Rough figures, taken from calculations and perturbed at random

Calculations on one S atom in place of a host O atom adjacent to a vacancy left by a missing Zn atom in B4 ZnO with approximate HSE06 (remark: S_O–v_Zn(+4) can rearrange into a lower defect; S_O–v_Zn(+4) may not be converged; S_O–v_Zn can rearrange into a lower defect) yield a transition level below conduction band (+4/+1) of 1.06 eV.

With approximate HSE06, we obtain for a nearest-neighbor pair of Ti replacing an Al atom and Ga substituting for Al in α-Al2O3 a ε(-1/-3) measured down from the conduction band edge of -0.02 eV.

Calculations on the nearest-neighbour pair of the F_i defect and a single Mg atom replacing Si in 4H-SiC (P63mc) with approximate HSE06 yield a +1/0 transition level relative to the CBM (downward) of 2.92 eV.

Calculations on a single Sr vacancy adjacent to Nb occupying one Ti site in tetragonal SrTiO3 with approximate HSE06 (remark: sensitive to the host's soft mode; the perfect host can distort, which the reference lacks; the host may rearrange around Nb_Ti–v_Sr(+2); a lower state of Nb_Ti–v_Sr(+2) may be missing) yield a transition level below conduction band (+2/-1) of 2.78 eV.

Calculations on a vacancy on the O site beside Ti substituting for Zr in monoclinic ZrO2 with approximate HSE06 yield a +2/+1 transition level relative to the CBM (downward) of 1.83 eV.

Calculations on a complex of a H_i interstitial and an extra, interstitial O atom in monoclinic HfO2 with approximate HSE06 yield a E_C − ε(+2/+1) of 5.09 eV.

With approximate HSE06, we obtain for the nearest-neighbour configuration of the Al_Si substitutional defect and O at a site normally held by N in sinoite (Si2N2O) (remark: the host may rearrange around Al_Si–O_N(-2)) a 0/-2 thermodynamic level below the CBM of 1.42 eV.

With approximate HSE06, we obtain for the nearest-neighbour pair of N substituting for O and the N-on-O substitution in beta-Ga2O3 (C2/m) a 0/-2 level below the conduction band minimum of 0.43 eV.

With approximate HSE06, we obtain for oxygen on the phosphorus site in zinc-blende InP a charge transition level (+1/0) below the conduction band minimum of 0.31 eV.

Calculations on a vacancy on the Ge sublattice adjacent to a vacancy on the Ge sublattice in germanium with approximate HSE06 yield an energy of the -2/-3 transition below the conduction band bottom of -0.18 eV.

With approximate HSE06, we obtain for interstitial O with the O_i defect as its nearest neighbour in α-quartz SiO2 (P3221) a depth of the -1/-2 level below the CBM of 2.37 eV.

With approximate HSE06, we obtain for a vacancy on the nitrogen site beside a carbon atom occupying a nitrogen site in wurtzite AlN (P63mc) a depth of the -1/-2 level below the CBM of 0.58 eV.

Calculations on Mg on Al's site next to Sr on La's site in rhombohedral LaAlO3 with approximate HSE06 (remark: the host may rearrange around Mg_Al–Sr_La(+2); the host may rearrange around Mg_Al–Sr_La(+1)) yield a +2/+1 thermodynamic level below the CBM of 5.23 eV.

Calculations on a nearest-neighbor pair of an Al_Si substitution and substitutional aluminum on the silicon sublattice in hafnon (HfSiO4) with approximate HSE06 yield a distance of the 0/-2 level below the conduction band of 6.17 eV.